Learned estimates of DFT results for real and hypothetical materials (not simulated directly).

Im-3m Li(100) on Pnma NdScO3(100); ML-r2SCAN+rVV10 (remark: this method failed a lab check); work of separation W_sep 1.16 J/m2
ZnReF₆ (R3̄, #148), F interstitial; ML-r2SCAN with HSE06 band edges (remark: further charges may be stable); charge-state transition level (0/-) referenced to the VBM 1.74 eV
Tl₂BiInSe₄ (C2/m, #12); ML-DFT-r2SCAN; high-frequency dielectric constant 12.7
Cs2HfTe3O12 (R-3m); ML-DFT-r2SCAN (remark: without LO-TO splitting); maximum zone-center phonon frequency (no LO-TO splitting) 854 cm⁻¹
Mn₂V₂O₇ (Fd3̄m, #227); ML-r2SCAN+U; electron effective mass 0.92 m0
AgSn₂Sb₃ (Cc, #9), (010) surface; ML-RPBE; *CO adsorption energy ΔE from RPBE -0.17 eV
ScRhAgP (P4/nmm, #129); ML-DFT-r2SCAN; ΔHf -0.86 eV/atom
Cu₃VO₄ (P4̄3m, #215), O-site N; ML-r2SCAN with HSE06 band edges (remark: further charges may be stable); charge-state transition level (+/0) referenced to the VBM 0.30 eV